Task: estimate the ML-r2SCAN result for tetragonal ZnBeSi$_{2}$N$_{4}$ (space group I$\bar{4}$).
Answer: static dielectric constant 8.9

Q: What does ML-r2SCAN give for Ta$_{2}$O$_{5}$–B$_{2}$O$_{3}$ glass (63 mol% Ta$_{2}$O$_{5}$, 37 mol% B$_{2}$O$_{3}$) (remark: a learned potential made the glass)?
A: The static dielectric constant is 12.8.

Q: What does ML-r2SCAN give for monoclinic MnCo$_{4}$Ni$_{8}$ (space group C2/m)?
A: The shear modulus is 97 GPa.

Task: estimate the ML-r2SCAN+rVV10 result for amorphous Si65Al35 oxynitride with 23% N (remark: a learned potential made the glass).
Answer: formation energy -2.53 eV/atom

Task: estimate the ML-r2SCAN+rVV10 result for Ag2SbSe5 (space group Cm).
Answer: plasma frequency 2.59 eV

Task: estimate the ML-r2SCAN+rVV10 result for hexagonal P$_{4}$O$_{6}$ (space group P6$_{3}$/mmc).
Answer: predicted band gap 3.78 eV

Task: estimate the ML-r2SCAN result for Ni3CrSb4 (space group Pm).
Answer: shear modulus 48.6 GPa

Q: What does ML-HSE06 + spin-orbit coupling give for the interface of In$_{0.375}$Ga$_{0.625}$As$_{0.3125}$P$_{0.6875}$ with GaAsSb (Sb fraction 0.5625) grown on GaAs(001) (remark: this method failed a lab check)?
A: The hole barrier from the first layer into the second is -0.97 eV.